glassy GaGeSiTeS (atomic ratio Ga:Ge:Si:Te:S = 5:29:11:21:34) by ML-HSE06 hybrid DFT (remark: a learned potential made the glass) -> estimated energy gap excluding band tails 1.91 eV
amorphous Si14Ga15Sb6Se31S34 by ML-r2SCAN+D3 (remark: a learned potential made the glass) -> formation energy per atom (ΔEf) -0.49 eV/atom
K₂Ge₄O₉ (Pmm2, #25) by ML-r2SCAN0 -> ε∞ 2.63
K₂AgCl₃ (Pnma, #62) by ML-r2SCAN+rVV10 (remark: without LO-TO splitting) -> highest optical phonon frequency at Γ 218 cm^-1
film of TaAl₃ on 3C-SiC (110) by ML-r2SCAN meta-GGA -> specific interface energy γi 2.51 J/m²
amorphous SiO2/HfO2 with an oxide layer of 75% Ce and 25% Tc by ML-r2SCAN meta-GGA (remark: a learned potential made the glass; this method failed a lab check; the HfO2 is largely crystalline) -> Vth shift -0.452 V
BL CrGeTe₃ by ML-r2SCAN+rVV10 (remark: this method failed a lab check) -> work of separation 0.286 J/m²
film of ScNiSi on AlN (0001̄) by ML-r2SCAN with HSE06 band edges (remark: this method failed a lab check) -> Schottky barrier Φn 2.08 eV
glassy Ta₁₂.₆Al₁₂Si₈.₆O₆₆.₈ by ML-HSE06 hybrid DFT (remark: a learned potential made the glass) -> estimated band gap Eg including band-tail states 4.90 eV
YBiRuO₆ (P3̄1c, #163) by ML-HSE06 hybrid DFT -> estimated energy band gap 0.08 eV
Ti₅W₂C₇ (P3̄, #147) by ML-r2SCAN meta-GGA -> shear modulus 214 GPa
W(110) on LaGaO3(120) (orthorhombic perovskite structure) by ML-r2SCAN+rVV10 with HSE06 band edges -> Schottky barrier Φn 1.99 eV
nickel containing dissolved thallium at 450 kelvin by ML-r2SCAN meta-GGA -> grain-boundary segregation free energy ΔG_seg -0.99 eV
Ag₅P₂ (C2/c, #15) by ML-r2SCAN meta-GGA -> bulk elastic modulus 89 GPa
glassy Si₂₃.₆Al₉.₂Na₄.₁O₆₃.₁ by ML-r2SCAN with HSE06's shift (remark: a learned potential made the glass; this method failed a lab check) -> estimated Tauc gap 6.65 eV
junction between ZnSSe (Se fraction 0.875) and In₀.₈₁₂₅Al₀.₁₈₇₅As₀.₇₅Sb₀.₂₅ on InP(001) by ML-HSE06 + spin-orbit coupling (remark: this method failed a lab check) -> band offset CBM(In₀.₈₁₂₅Al₀.₁₈₇₅As₀.₇₅Sb₀.₂₅) − CBM(ZnS₀.₁₂₅Se₀.₈₇₅) -0.40 eV